{"compound": "LiCl(100)/AlAsO4(01-12) heterojunction", "method": "ML-r2SCAN+rVV10 with HSE06 band edges", "valence offset (film less substrate) [eV]": 1.10}
{"compound": "InGaAs2(100) [zincblende (110)]/BaO2(001) heterojunction", "method": "ML-r2SCAN+rVV10 with HSE06 band edges", "valence offset (film less substrate) [eV]": 1.39}
{"compound": "CaTe(100)/GaSe(0001) (P63/mmc) heterojunction", "method": "ML-r2SCAN+rVV10 with HSE06 band edges", "valence offset (film less substrate) [eV]": 0.83}
{"compound": "TaON(111)/Sr2ZnN2(001) heterojunction", "method": "ML-r2SCAN+rVV10 with HSE06 band edges", "valence offset (film less substrate) [eV]": -2.59}
{"compound": "I41/amd YPO4(100) on Fm-3m MnS(100)", "method": "ML-r2SCAN+rVV10 with HSE06 band edges", "valence offset (film less substrate) [eV]": -3.68}
{"compound": "Sr2PdO3(001)/Si(100) heterojunction, lattice match 2", "method": "ML-r2SCAN+rVV10 with HSE06 band edges", "valence offset (film less substrate) [eV]": -0.94}
{"compound": "GeSb2Te4(0001)/Ga2AsP(100) [zincblende (110)] heterojunction", "method": "ML-r2SCAN+rVV10 with HSE06 band edges", "valence offset (film less substrate) [eV]": 0.25}
{"compound": "Ca2AsI(0001)/SrTiO3(100) heterojunction", "method": "ML-r2SCAN+rVV10 with HSE06 band edges", "valence offset (film less substrate) [eV]": 1.25}
{"compound": "P63mc ZnO(11-20) on Pm-3m BaSnO3(110), fit 4", "method": "ML-r2SCAN+rVV10 with HSE06 band edges", "valence offset (film less substrate) [eV]": 0.66}
{"compound": "BaTe2(112)/PbS(100) heterojunction", "method": "ML-r2SCAN+rVV10 with HSE06 band edges", "valence offset (film less substrate) [eV]": 0.31}
{"compound": "HgCdO2(11-1)/SrWO4(001) heterojunction", "method": "ML-r2SCAN+rVV10 with HSE06 band edges", "valence offset (film less substrate) [eV]": 1.70}
{"compound": "Fm-3m NaF(100) on Fm-3m SnTe(110)", "method": "ML-r2SCAN+rVV10 with HSE06 band edges", "valence offset (film less substrate) [eV]": -4.68}
{"compound": "P4/nmm LaCuOS(102) on F-43m BAs(110)", "method": "ML-r2SCAN+rVV10 with HSE06 band edges", "valence offset (film less substrate) [eV]": -0.29}
{"compound": "SiO2(100) (P41212)/NaYS2(10-14) heterojunction", "method": "ML-r2SCAN+rVV10 with HSE06 band edges", "valence offset (film less substrate) [eV]": -2.40}
{"compound": "Fm-3m MgSe(100) on P63/mmc MoTe2(0001)", "method": "ML-r2SCAN+rVV10 with HSE06 band edges", "valence offset (film less substrate) [eV]": -0.36}
{"compound": "Pnma TaVO5(101) on R-3 In6WO12(0001)", "method": "ML-r2SCAN+rVV10 with HSE06 band edges", "valence offset (film less substrate) [eV]": -0.52}
{"compound": "Fm-3m CdO(100) on I-4 Cu2ZnSnSe4(001)", "method": "ML-r2SCAN+rVV10 with HSE06 band edges", "valence offset (film less substrate) [eV]": -1.11}
{"compound": "Pmn21 Cu2MgSiS4(010) on Fm-3m Cs2ZrCl6(111)", "method": "ML-r2SCAN+rVV10 with HSE06 band edges", "valence offset (film less substrate) [eV]": 2.34}
{"compound": "ZnSe(100)/Bi2O2Se(112) heterojunction", "method": "ML-r2SCAN+rVV10 with HSE06 band edges", "valence offset (film less substrate) [eV]": 0.45}
{"compound": "CdZnTe2(100) [zincblende (110)]/NaHoS2(10-14) heterojunction", "method": "ML-r2SCAN+rVV10 with HSE06 band edges", "remark": "4f levels left out", "valence offset (film less substrate) [eV]": 1.23}
{"compound": "SrTa4O11(10-12)/Na2TeO2(001) (Immm) heterojunction, lattice match 3", "method": "ML-r2SCAN+rVV10 with HSE06 band edges", "valence offset (film less substrate) [eV]": -2.02}
{"compound": "Bi2TeO6(010)/ZnGa2S4(100) heterojunction", "method": "ML-r2SCAN+rVV10 with HSE06 band edges", "valence offset (film less substrate) [eV]": -1.04}
{"compound": "Pnnm CaCl2(100) on I-42d CuInSe2(110)", "method": "ML-r2SCAN+rVV10 with HSE06 band edges", "valence offset (film less substrate) [eV]": -3.07}
{"compound": "CuNbO3(110)/AlInAs2(001) [zincblende (100)] heterojunction", "method": "ML-r2SCAN+rVV10 with HSE06 band edges", "valence offset (film less substrate) [eV]": -1.47}
{"compound": "RbF(100)/cubic ZnS(100) heterojunction", "method": "ML-r2SCAN+rVV10 with HSE06 band edges", "valence offset (film less substrate) [eV]": -3.49}
{"compound": "Ca3AsN(110)/Ge(111) heterojunction", "method": "ML-r2SCAN+rVV10 with HSE06 band edges", "valence offset (film less substrate) [eV]": -0.35}
{"compound": "I-42d AgGaS2(110) on P4/nmm WO3(001)", "method": "ML-r2SCAN+rVV10 with HSE06 band edges", "valence offset (film less substrate) [eV]": 1.77}
{"compound": "NiO(100)/InP(110) heterojunction", "method": "ML-r2SCAN+rVV10 with HSE06 band edges", "valence offset (film less substrate) [eV]": -0.49}
{"compound": "P-1 HfZrO4(101) [baddeleyite (-101)] on Cmc21 SrBi2Nb2O9(100)", "method": "ML-r2SCAN+rVV10 with HSE06 band edges", "valence offset (film less substrate) [eV]": 0.02}
{"compound": "Fd-3m Ge(110) on P21/m ZrSe3(001)", "method": "ML-r2SCAN+rVV10 with HSE06 band edges", "valence offset (film less substrate) [eV]": 0.63}
{"compound": "TlInS2(10-14)/Ba3SiO5(112) heterojunction", "method": "ML-r2SCAN+rVV10 with HSE06 band edges", "valence offset (film less substrate) [eV]": 0.66}
{"compound": "NaMgAs(001)/Ag2GeS3(110) heterojunction", "method": "ML-r2SCAN+rVV10 with HSE06 band edges", "valence offset (film less substrate) [eV]": 0.87}